Estimates for ideal, clean interfaces

| compound | functional | remark | work of separation W_sep [J/m2] |
|---|---|---|---|
| C15 YRh₂ (100) on top of hexagonal GaN (112̄0) | ML-estimated r2SCAN+rVV10 | this method failed a lab check: work of separation | 2.49 |
| B2 HoRh (100) on top of half-Heusler YPtSb (100) | ML-estimated r2SCAN+rVV10 | this method failed a lab check: work of separation | 2.98 |
| cubic FeRh (111) on top of trigonal Li₂CeP₂ (0001) | ML-estimated r2SCAN+rVV10 | this method failed a lab check: work of separation | 2.32 |
| R-3m LiPb(11-20) on P-62m TaN(10-10) | ML-estimated r2SCAN+rVV10 | - | 2.51 |
| Fm-3m Ir(110) on R-3m RbLaSe2(10-14) | ML-estimated r2SCAN+rVV10 | this method failed a lab check: work of separation | 1.65 |
| tetragonal YPO₄ (100) on top of cubic Rb₂PtCl₆ (111) | ML-estimated r2SCAN+rVV10 | - | 0.53 |
| orthorhombic FeAl₆ (111) on top of α-Pt₂Si (101) | ML-estimated r2SCAN+rVV10 | - | 2.86 |
| cubic SrMg (100) on top of hexagonal Tb (101̄0) | ML-estimated r2SCAN+rVV10 | - | 1.83 |
| I-4 Ni3P(100) on Fd-3m Ti2C(100) | ML-estimated r2SCAN+rVV10 | - | 4 |
| Al (001)/BeO (112̄0) interface | ML-estimated r2SCAN+rVV10 | this method failed a lab check: a work of adhesion's change between two substrates | 0.43 |
| orthorhombic PdSi (011) on top of cubic BAs (111)B | ML-estimated r2SCAN+rVV10 | this method failed a lab check: work of separation | 2.24 |
| tetragonal HfSiS (001) on top of cubic CoGa (110) | ML-estimated r2SCAN+rVV10 | - | 0.89 |